compound, symmetry, theory, result
Hf2N2Te, P-3m1, ML-r2SCAN, ab-plane hole mass 0.4 m_0
MnGa2SeS3, No. 1, ML-r2SCAN, m*_DOS (electrons) 1.4 m_0
Ag2InBiTe4, I-42m, ML-r2SCAN+rVV10, hole effective mass along c 1.1 m_0
K2IrBr4F2, C2/m, ML-HSE06, bandgap calculated with spin–orbit coupling (SOC) 1.3 eV
K4Fe3Co3O16, No. 2, ML-r2SCAN+U and HSE06, sum of infrared (IR) band intensities 18892 km/mol
Sc2V2N3, No. 12, ML-r2SCAN, magnitude of the spin polarization at the Fermi level 0 %
K3IrCl6, No. 14, ML-r2SCAN+rVV10, universal anisotropy index A^U 0.6
Pd12AlSn3, No. 123, ML-r2SCAN, interband imaginary permittivity ε″ at 0.75 eV 30
Cs3NiAsSe5, No. 14, ML-r2SCAN+rVV10, estimated minimum direct band gap 1.1 eV
Mg4Si2O7F2, Imm2, ML-r2SCAN+rVV10 shifted to the HSE06 gap, refractive index along the c axis at 589 nm 1.6
NaZnRhBr6, P-31c, ML-r2SCAN shifted to the HSE06 gap, long-wavelength refractive index 2.1
Ba3BiTe2O9, P-3m1, ML-r2SCAN, interband ε_2 averaged over 800–2500 nm 2
film of W5Si3(110) on ScAlN2(010) [wurtzite (10-10)], -, ML-r2SCAN+rVV10, minimum atom–atom distance between film and substrate 1.9 Å
C7H5NO5Ba, No. 2, ML-r2SCAN+rVV10, stiffness matrix element C44 14 GPa
Rb2ZrW3O12, No. 166, ML-r2SCAN, m*_DOS (electrons) 3 m_0
RaBa12O6(O2)7, No. 139, ML-r2SCAN, ab-plane hole mass 2.5 m_0